Estimated by a model fitted to DFT

With surrogate r²SCAN+rVV10, we obtain for Ta(110) in contact with B-terminated YB<sub>2</sub>(0001) (remark: this method has passed no lab check, and failed one on pairs that react) a work of separation of 6.91 J/m².
Calculations on orthorhombic W<sub>2</sub>C(101) with a trigonal IrGe<sub>4</sub>(0001) overlayer with surrogate r²SCAN+rVV10 yield a work of separation of 3.77 J/m².
With surrogate r²SCAN+rVV10, we obtain for rhombohedral NaErS<sub>2</sub>(10-14) with a fluorite-type PtIn<sub>2</sub>(111) overlayer (remark: this method failed a lab check: work of separation) a work of separation of 0.74 J/m².
Calculations on Pnma NdRhO3(100) on R-3c Cr2O3(01-12) with surrogate r²SCAN+rVV10 yield a work of separation of 1.86 J/m².
Calculations on Fd-3m HfMo2(100) on P-6m2 NbN(10-11) with surrogate r²SCAN+rVV10 yield a work of separation of 4.34 J/m².
Calculations on P6/mmm AlB2(0001) on R-3m Ti8C5(0001) with surrogate r²SCAN+rVV10 yield a work of separation of 6.78 J/m².
With surrogate r²SCAN+rVV10, we obtain for cubic BaSnO<sub>3</sub>(100) with a cubic TlBr(110) overlayer a work of separation of 0.64 J/m².
Calculations on Pm-3m TiRe(100) on P63/mmc WSe2(0001) with surrogate r²SCAN+rVV10 (remark: this method failed a lab check: work of separation) yield a work of separation of 1.25 J/m².
Calculations on Pm-3m VRh3(111) on Pm-3m NdCd(110) with surrogate r²SCAN+rVV10 yield a work of separation of 3.4 J/m².
Calculations on trigonal ThCu<sub>2</sub>P<sub>2</sub>(0001) with a hexagonal Sm(0001) overlayer with surrogate r²SCAN+rVV10 (remark: this method failed a lab check: work of separation) yield a work of separation of 2.46 J/m².
With surrogate r²SCAN+rVV10, we obtain for trirutile MgSb<sub>2</sub>O<sub>6</sub>(100) with a half-Heusler NdPdBi(100) overlayer a work of separation of 2.2 J/m².
Calculations on trigonal TiSe<sub>2</sub>(0001) with a tetragonal Ti<sub>5</sub>Se<sub>4</sub>(100) overlayer with surrogate r²SCAN+rVV10 yield a work of separation of 0.42 J/m².
Calculations on cubic LaTe(100) with a hexagonal NbB<sub>2</sub>(10-11) overlayer with surrogate r²SCAN+rVV10 yield a work of separation of 1.52 J/m².
With surrogate r²SCAN+rVV10, we obtain for tetragonal BaSrTi<sub>2</sub>O<sub>6</sub>(110) [perovskite (100)] with a tetragonal Zr<sub>3</sub>Te(110) overlayer (remark: this method failed a lab check: work of separation) a work of separation of 2.97 J/m².
With surrogate r²SCAN+rVV10, we obtain for Co(0001) in contact with Ti-terminated Ti<sub>2</sub>SC(0001) (remark: this method has passed no lab check, and failed one on pairs that react) a work of separation of 4.69 J/m².
Calculations on α-V<sub>3</sub>S(110) with a hexagonal Mg(10-10) overlayer with surrogate r²SCAN+rVV10 yield a work of separation of 1.88 J/m².